Estimates, from a fitted model

For each compound: ML-estimated band gap [electron-volts]; ML-estimated volume per atom [Å³]; ML-estimated thermal conductivity [W/(m K)]
silicon mononitride (SiN): 3.77, 12.0, 101
NaCeTlGa5S10: 2.58, 23, 0.98
SmPS: 1.33, 21, 2.64
ZrZn2W2Cl4O20: 4.38, 14.8, 1.40
CaGeAs2O7: 4.73, 12.9, 2.94
Gd4AlInS9 (Aea2): 2.69, 22, 1.00
ZnGa0.9Al0.1SbTe: 1.38, 28, 5.1
B2HgSe4: 2.17, 20, 1.75